Calculated results with some random noise added

{"compound": "HfO2", "space_group": "Pca21", "system": "diffusing Ru interstitials in charge state +1, polar orthorhombic, unpaired electrons: 1", "method": "approximate HSE06", "migration barrier (along [0 0 1]) [eV]": 2.51}
{"compound": "α-GaN", "system": "Al atom occupying a Ga site next to a V_N vacancy", "method": "approximate HSE06", "neutral-state association energy [eV]": -0.55}
{"compound": "4H-SiC", "system": "B substituting for Si paired with the C vacancy at nearest-neighbour distance", "method": "approximate HSE06", "binding energy with the Fermi level at mid-gap [eV]": 2.21}